Machine-learning estimates, not calculations

{"formula": "orthorhombic PtSi(101) grown on TiSi2(010) [Fddd]", "xc": "ML-predicted r²SCAN+rVV10", "interfacial work of separation [J/m^2]": 2.8}
{"formula": "hexagonal Lu(0001) grown on SiC(111)B [F-43m]", "xc": "ML-predicted r²SCAN+rVV10", "remark": "this method failed a lab check: work of separation", "interfacial work of separation [J/m^2]": 4.4}
{"formula": "cubic InTe(111) grown on hexagonal Ta2GaC(0001)", "xc": "ML-predicted r²SCAN+rVV10", "interfacial work of separation [J/m^2]": 2.5}
{"formula": "tetragonal ZnGa2Se4(001) grown on cubic KF(100)", "xc": "ML-predicted r²SCAN+rVV10", "interfacial work of separation [J/m^2]": 0.6}
{"formula": "orthorhombic CoGe2(110) grown on tetragonal AgGaS2(101)", "xc": "ML-predicted r²SCAN+rVV10", "remark": "this method failed a lab check: work of separation", "interfacial work of separation [J/m^2]": 1.6}
{"formula": "Mo(110) bonded to Al-terminated 211 MAX-type V2AlC(0001)", "xc": "ML-predicted r²SCAN+rVV10", "remark": "this method has passed no lab check, and failed one on pairs that react", "interfacial work of separation [J/m^2]": 4.5}
{"formula": "tetragonal NbPd3(112) grown on cubic V(111)", "xc": "ML-predicted r²SCAN+rVV10", "interfacial work of separation [J/m^2]": 4.1}
{"formula": "Zr(0001) bonded to Si3N4(10−10) (α-silicon nitride type)", "xc": "ML-predicted r²SCAN+rVV10", "remark": "this method failed its lab check", "interfacial work of separation [J/m^2]": 3.6}
{"formula": "orthorhombic LaGaO3(001) grown on cubic GaN(110)", "xc": "ML-predicted r²SCAN+rVV10", "interfacial work of separation [J/m^2]": 2.5}
{"formula": "Fm-3m DyH2(110) on Fm-3m Cs2TeCl6(110)", "xc": "ML-predicted r²SCAN+rVV10", "remark": "this method failed a lab check: work of separation", "interfacial work of separation [J/m^2]": 1.4}
{"formula": "cubic La(111) grown on rhombohedral Ti8C5(0001)", "xc": "ML-predicted r²SCAN+rVV10", "interfacial work of separation [J/m^2]": 3.2}
{"formula": "cubic GaAs(110) grown on trigonal CaMg2Bi2(0001)", "xc": "ML-predicted r²SCAN+rVV10", "interfacial work of separation [J/m^2]": 0.8}
{"formula": "Pm-3m TiRe(110) on C2/m SrBi2O4(100)", "xc": "ML-predicted r²SCAN+rVV10", "remark": "this method failed a lab check: work of separation", "interfacial work of separation [J/m^2]": 1.5}
{"formula": "cubic Au(111) grown on cubic V3Sn(100)", "xc": "ML-predicted r²SCAN+rVV10", "interfacial work of separation [J/m^2]": 2.9}
{"formula": "Fm-3m PtSn2(111) on I4/mmm Ca4As2O(001)", "xc": "ML-predicted r²SCAN+rVV10", "remark": "this method failed a lab check: work of separation", "interfacial work of separation [J/m^2]": 0.8}
{"formula": "tetragonal Nb5Se4(100) grown on TaN(10-10) [P-6m2]", "xc": "ML-predicted r²SCAN+rVV10", "interfacial work of separation [J/m^2]": 0.4}
{"formula": "hexagonal NbAu2(11-20) grown on hexagonal Lu(10-11)", "xc": "ML-predicted r²SCAN+rVV10", "interfacial work of separation [J/m^2]": 3.8}
{"formula": "Cmm2 V2MoO8(010) on R-3m CaCN2(01-12)", "xc": "ML-predicted r²SCAN+rVV10", "interfacial work of separation [J/m^2]": 1.1}
{"formula": "Pm-3m Ti3AlN(110) on F-43m BeTe(110)", "xc": "ML-predicted r²SCAN+rVV10", "remark": "this method failed a lab check: work of separation", "interfacial work of separation [J/m^2]": 2.1}
{"formula": "hexagonal Lu(0001) grown on tetragonal Sn(100)", "xc": "ML-predicted r²SCAN+rVV10", "interfacial work of separation [J/m^2]": 2.6}
{"formula": "Pnma CoB(210) on Pm-3m VRh3(110)", "xc": "ML-predicted r²SCAN+rVV10", "interfacial work of separation [J/m^2]": 4.7}
{"formula": "cubic Co2FeAl(110) grown on cubic HoTl(100)", "xc": "ML-predicted r²SCAN+rVV10", "interfacial work of separation [J/m^2]": 3.2}
{"formula": "tetragonal Ta3B2(100) grown on monoclinic Cu2SnS3(010)", "xc": "ML-predicted r²SCAN+rVV10", "remark": "this method failed a lab check: work of separation", "interfacial work of separation [J/m^2]": 3.1}
{"formula": "R-3m Pt2Te3(0001) on R3m NiS(02-21)", "xc": "ML-predicted r²SCAN+rVV10", "interfacial work of separation [J/m^2]": 0.6}
{"formula": "cubic VRh3(100) grown on cubic CdF2(110)", "xc": "ML-predicted r²SCAN+rVV10", "remark": "this method failed a lab check: work of separation", "interfacial work of separation [J/m^2]": 2}
{"formula": "hexagonal Hf3Al3C5(0001) grown on cubic LiGa(111)", "xc": "ML-predicted r²SCAN+rVV10", "interfacial work of separation [J/m^2]": 1.6}
{"formula": "cubic LaSb(100) grown on cubic Ag(100)", "xc": "ML-predicted r²SCAN+rVV10", "interfacial work of separation [J/m^2]": 1.3}
{"formula": "hexagonal TaB2(10-11) grown on TaN(10-10) [P-62m]", "xc": "ML-predicted r²SCAN+rVV10", "interfacial work of separation [J/m^2]": 3.2}
{"formula": "rhombohedral B13C2(01-15) grown on hexagonal NbB2(0001)", "xc": "ML-predicted r²SCAN+rVV10", "interfacial work of separation [J/m^2]": 4.7}
{"formula": "cubic TmAu(100) grown on cubic ZnTe(110)", "xc": "ML-predicted r²SCAN+rVV10", "remark": "this method failed a lab check: work of separation", "interfacial work of separation [J/m^2]": 1.7}
{"formula": "cubic MgAu(111) grown on rhombohedral Cs2O(0001)", "xc": "ML-predicted r²SCAN+rVV10", "remark": "this method failed a lab check: work of separation", "interfacial work of separation [J/m^2]": 0.5}
{"formula": "tetragonal Sn(110) grown on trigonal HfS2(0001)", "xc": "ML-predicted r²SCAN+rVV10", "remark": "this method failed a lab check: work of separation", "interfacial work of separation [J/m^2]": 0.4}